Estimated by a model fitted to DFT

- SiGe, ordered as zinc blende (the real alloy is random), +2 state of interstitial Ru atoms: surrogate r2SCAN migration barrier 1.17 eV
- BN (F-43m), Br(i) in charge state +1, zinc-blende: ML-estimated HSE06 migration barrier 2.84 eV
- diamond, As interstitial [+1]: surrogate HSE06 diffusion barrier 4.5 eV
- Ge (Fd-3m), chromium migration by the interstitial mechanism, diamond-cubic, charge 0: surrogate r2SCAN kinetic barrier to long-range diffusion 0.6 eV